A fitted model's guesses for known or invented materials:

Crystal	Space group	System	Theory	Remark	Result
AgScO2(01-12) [R-3m]/Al2O3(0001) [R-3c] stack	-	-	ML-r2SCAN+rVV10 with HSE06 band edges	-	VBM of AgScO2 relative to Al2O3 1.3 eV
RhPtIrIn	Immm	-	ML-DFT-r2SCAN	-	formation energy per atom -0.2 eV/atom
single-layer PtTe2 on a Cr(110) electrode	-	-	ML-r2SCAN+rVV10	-	unrelaxed work of separation W_sep 2.0 J m⁻²
Mn3Fe4Co9Si2Ge6	P1	(1-31) surface	ML-DFT-r2SCAN	-	γ_surf 1.8 J m⁻²
Mo3O7F2	Ama2	-	ML-DFT-HSE06	-	estimated electronic band gap 0.0 eV
Pu4TiO10	Pm-3, cubic	-	ML-DFT-r2SCAN	-	estimated electronic band gap 0.6 eV
interface of In0.0625Al0.4375Ga0.5N with AlGaN (37.5% Al) (substrate: GaN(0001))	-	-	ML-HSE06 + SOC	this method failed a lab check	VBM of In0.0625Al0.4375Ga0.5N relative to Al0.375Ga0.625N 0.0 eV
Ru2Si on ZnO(000-1)	-	-	ML-DFT-r2SCAN	-	interface energy 0.8 J m⁻²
Li2CuSi	F-43m, cubic	(1 0 0) facet	ML-DFT-r2SCAN	-	WF 3.3 eV
Gd3NbO7	Pnma, orthorhombic	-	ML-r2SCAN+rVV10	-	electron effective mass m* 2.4 m₀
FeBe4Al	F-43m, cubic	-	ML-DFT-r2SCAN	-	Drude plasma energy ħΩ_p 3.2 eV
W5Si3/ZnO(0001) contact	-	-	ML-r2SCAN with HSE06 band edges	this method failed a lab check	φ_Bn -0.5 eV
Li2PbZnSe4	I-4, tetragonal	(1 1 2) facet	ML-r2SCAN+rVV10	-	γ_surf 0.5 J m⁻²
interface of HgCdSe (31.25% Hg) with HgMgSe (62.5% Hg) (substrate: InP(001))	-	-	ML-HSE06 + SOC	this method failed a lab check	CBM of Hg0.625Mg0.375Se relative to Hg0.3125Cd0.6875Se 0.1 eV
RbKHfO3	C2/c	-	ML-DFT-HSE06	-	estimated electronic band gap 5.0 eV
Ba3Nb2O2(PO4)4	P-1, triclinic	N at the O position, growth conditions most conducive to defect formation	ML-r2SCAN with HSE06 band edges	further charges may be stable	defect formation energy E^f for a mid-gap Fermi level 2.2 eV
CuAl5	P4/mmm	(001) surface	ML-DFT-r2SCAN	-	WF 4.4 eV
CuIn2Se3I	Cm, monoclinic	(0 1 0) facet	ML-DFT-r2SCAN	-	E_vac − E_VBM 5.4 eV
amorphous Si59Mg41 oxynitride with 39% N	-	-	ML-DFT-r2SCAN	a learned potential made the glass	estimated electronic band gap taking tail states into account 3.2 eV
Ni6CuAlTe2	Pm-3m, cubic	-	ML-DFT-r2SCAN	-	incompressibility 143 GPa
amorphous tin yttrium oxynitride (Y/(Sn+Y) = 0.14, N/(N+O) = 0.39)	-	-	ML-r2SCAN+rVV10	a learned potential made the glass	density 6.3 g/cm^3
amorphous Al43Co35Hf22 oxide	-	-	ML-r2SCAN+rVV10	a learned potential made the glass	tensile modulus 138 GPa
LiBiSe2	Fd-3m	-	ML-DFT-r2SCAN	-	shear elastic modulus 24 GPa
interface of BaHf0.5Ge0.5O3 with SrSnO3 (substrate: BiScO3(001))	-	-	an ML model of a dielectric-dependent hybrid + SOC	this method failed a lab check	CBM of SrSnO3 relative to BaHf0.5Ge0.5O3 -2.4 eV